Properties predicted by machine learning for known or invented materials (not first-principles results)

formula & space group & case & functional & result \\
\hline
Ba2Zn3In4Al & P-4m2, no. 115 & (114) slab & ML-RPBE & ΔE_C (RPBE) 3.44 eV \\
Ir2Se & P4/nmm & (001) surface & an ML model of the study of adsorption in HSE06+D4 (starting from r²SCAN's structures) & HSE06-D4 E_ad of N 2.12 eV \\
NbTeS & P21/m & (001) surface & ML-DFT (r2SCAN) & r²SCAN adsorption energy of O 1.64 eV \\
Ni5ZnGa2 & I4/mmm & (001) surface & ML-DFT (r2SCAN) & r²SCAN adsorption energy of N -0.32 eV \\
Ba3Sr12La & P4/mmm, no. 123 & (001) slab & ML-BEEF-vdW, on RPBE's structures & BEEF-vdW hydrogen adsorption energy E_ads -0.61 eV \\
Sr2Th3Hf5N10 & C2/m, no. 12 & (31-1) slab & ML-RPBE & ΔE_ads(OH) at the RPBE level -1.82 eV \\
Zn5Cu3Pd6 & P6/m, no. 175 & (10-10) slab & ML-DFT (r2SCAN) & r²SCAN adsorption energy of H -0.33 eV \\
Ti2Ni4Cu3 & P-3m1, no. 164 & (0001) slab & ML-DFT (r2SCAN) & r²SCAN adsorption energy of C 2.99 eV \\